Estimated by a model fitted to DFT

1. cubic RbF(100) on cubic FeS2(100): estimated r2SCAN+rVV10 work of separation 0.3 J/m²